Estimates for ideal, clean interfaces

{"formula": "P-3m1 Co2AlSi2(11-20) on Fm-3m Fe3Si(110)", "xc": "estimated r²SCAN+rVV10", "ideal work of separation [J m-2]": 3.52}
{"formula": "orthorhombic dinickel silicide (100) on an orthorhombic LiC(011) substrate", "xc": "estimated r²SCAN+rVV10", "remark": "this method failed a lab check: work of separation", "ideal work of separation [J m-2]": 2.66}